Estimated by a model fitted to DFT

{"formula": "4H-SiC", "case": "(Cl_{Si} + H_{i}) complex", "xc": "surrogate DFT-HSE06", "E_bind (> 0 is attractive) for (Cl_{Si}-H_{i})′ formed from Cl_{Si}^{×} + H_{i}′ [eV]": 1.39}
{"formula": "HfO2", "sg": "Pca21", "case": "Ca on Hf's site next to Sr on Hf's site", "xc": "ML-DFT-HSE06", "E_bind (> 0 is attractive) for EF = Ev + Eg/2 [eV]": -0.6}